Rough figures, taken from calculations and perturbed at random

formula & system & method & migration barrier along [0 1 0] [eV] \\
\hline
β-gallia & Cu interstitial migration, 1+ charge state & approximate r2SCAN & 0.37 \\